Estimates for ideal, clean interfaces

hexagonal NbN(10-10) deposited on cubic Ir3Ge7(100); ML-estimated r²SCAN+rVV10; work of separation 2 J/m²
cubic Cu3Au(110) deposited on cubic LaCd(100); ML-estimated r²SCAN+rVV10; work of separation 2.82 J/m²
I4/m Ti5Te4(100) on I4/mcm Co2B(110); ML-estimated r²SCAN+rVV10; work of separation 2.49 J/m²
delafossite PtCoO2(01-12) deposited on hexagonal MnAs(10-10); ML-estimated r²SCAN+rVV10; work of separation 1.49 J/m²
tetragonal SrMoO4(001) deposited on cubic PbTiO3(100); ML-estimated r²SCAN+rVV10; work of separation 1.3 J/m²
cubic LaSb(100) deposited on rhombohedral AlF3(10-14); ML-estimated r²SCAN+rVV10 (remark: this method failed a lab check: work of separation); work of separation 0.74 J/m²
cubic Nb3Ge(100) deposited on tetragonal Cu2ZnGeS4(001); ML-estimated r²SCAN+rVV10 (remark: this method failed a lab check: work of separation); work of separation 2.82 J/m²
orthorhombic Fe3Al2Si4(010) deposited on hexagonal Pd2Si(10-10); ML-estimated r²SCAN+rVV10; work of separation 3.51 J/m²
cubic Cs2PbCl6(100) deposited on cubic MgTe2(100); ML-estimated r²SCAN+rVV10; work of separation 0.18 J/m²
C-terminated Ti3AlC(001)–Re(0001) interface; ML-estimated r²SCAN+rVV10 (remark: this method has passed no lab check, and failed one on pairs that react); work of separation 4.52 J/m²
cubic Ta3Al2C(100) deposited on trigonal Zr5Te6(11-20); ML-estimated r²SCAN+rVV10; work of separation 3.44 J/m²